Values estimated by a neural network for known or invented materials (not first-principles results)

Tl3PbPu2S6 (P-4m2) / ML-r2SCAN+rVV10 / enthalpy of formation: -1.19 eV/atom
Mg₁₅CN₆₄ (#1) / ML-HSE06 / predicted electronic band gap: 3.70 eV
potassium zirconate (K₂ZrO₃) (#62) / ML-G0W0 with spin-orbit coupling / predicted electronic band gap: 6.23 eV
Li₂Co₃CuNiSn₆ (#8) / ML-r²SCAN / predicted electronic band gap: 0.00 eV